compound	space group	case	method	remark	defect formation energy of the -1 charge state for E_F at the valence band edge [eV]
MgCaSi2O6	C2/c	V_Si defect, in the growth limit that most favours this defect	ML-r2SCAN with HSE06 band edges	further charges may be stable	7.73
AlSiP3	Pnma	C_P defect, in the growth limit that most favours this defect	ML-r2SCAN with HSE06 band edges	further charges may be stable	2.34
SrGa4Pb3F20	P212121	interstitial F, in the growth that favours it most	ML-r2SCAN with HSE06 band edges	further charges may be stable	3.65
Ag2CdSnSSe3	Cm	Se on S's site, in the growth that favours it most	ML-r2SCAN+rVV10 with HSE06 band edges	further charges may be stable	1.69